YVO4 (110)–Ti (0001) interface by ML-r2SCAN+rVV10 with HSE06 band edges => n-type barrier height 0.37 eV
Sr2TiO4 (001)–CuAu (101) interface by ML-r2SCAN+rVV10 with HSE06 band edges => n-type barrier height 1.23 eV